ML estimates (not simulated directly):

Task: estimate the ML-HSE06 result for O vacancy in Ca2MgCd6O9 (P21/c) (remark: further charges may be stable).
Answer: E(+/0) - E_VBM 1.96 eV

Task: estimate the ML-r2SCAN result for Sr2Ru3O8 (C2/m).
Answer: electron effective mass 7.4 m0

Q: What does ML-r2SCAN give for Ba3La3(BO3)5 (P6_3mc, hexagonal)?
A: The hole effective mass is 4.8 m0.

Q: What does ML-r²SCAN with HSE06 band edges give for the Li_Cd defect in CdZn4S5 (I-4m2, tetragonal) (remark: further charges may be stable)?
A: The E(0/-) - E_VBM is 0.26 eV.